# Surrogate-model predictions for possibly hypothetical materials (not first-principles results)

Compound & Space group & Theory & Elastic constant C66 [GPa] \\
\hline
BaMoF5 & C2/c & ML-r2SCAN+U & 1.0 \\
Si7Ag2H8C2N & P-1 & ML-r2SCAN+rVV10 & 18.1 \\
Sc3In3Bi9BSe24 & Cmc21 & ML-r2SCAN+rVV10 & 18.0 \\
C14H10N2O4PtS4 & P-1 & ML-r2SCAN+rVV10 & 9.2 \\
Sc3BCo3 & P4/mmm & ML-r2SCAN meta-GGA & 58.7 \\
GaNb6Mo5 & Cmmm & ML-r2SCAN meta-GGA & 58.1 \\
ScHfZn4 & Pmmm & ML-r2SCAN meta-GGA & 76.9 \\
CaZnTi2Al & I-4m2 & ML-r2SCAN meta-GGA & 59.4 \\
Tl2YNpSe4 & P2/m & ML-r2SCAN+rVV10 & 25.6 \\
Mn3RuAsP3 & Pm & ML-r2SCAN meta-GGA & 106.4 \\
Zr2Al11Ru2Pt11 & C2/m & ML-r2SCAN meta-GGA & 93.1 \\
Sr2Cu3 & Cmce & ML-r2SCAN meta-GGA & 19.9 \\
CaRhPdGe2 & P4/nmm & ML-r2SCAN meta-GGA & 47.5 \\
I2RhAl2B2 & Cmmm & ML-r2SCAN meta-GGA & 22.0 \\
Ni7RhSi8 & P-1 & ML-r2SCAN meta-GGA & 119.6 \\
Sc2Pd3ZnGa4 & Cmc21 & ML-r2SCAN meta-GGA & 40.4 \\
SrCu4Ga4 & I4/m & ML-r2SCAN meta-GGA & 44.2 \\
Zn3Te2Al & Cmmm & ML-r2SCAN meta-GGA & 14.2 \\
MgMnO2 & Pmmn & ML-r2SCAN+U & 105.2 \\
Sc6AlBi & P4/mmm & ML-r2SCAN meta-GGA & 49.3 \\
Sr2InAl2 & P4/mbm & ML-r2SCAN meta-GGA & 29.0 \\
SrMg11ZnGa & P2/m & ML-r2SCAN meta-GGA & 24.4 \\
NaPdF3 & P21/m & ML-r2SCAN meta-GGA & 17.9 \\
Ag2Hg7P8Br6 & C2/m & ML-r2SCAN+rVV10 & 18.4 \\